Q: What does ML-DFT (r2SCAN) give for neutral v_Te in La₆B₃Te₂ (space group C2/m, #12) (Te-rich conditions)?
A: The E_f is 4.2 eV.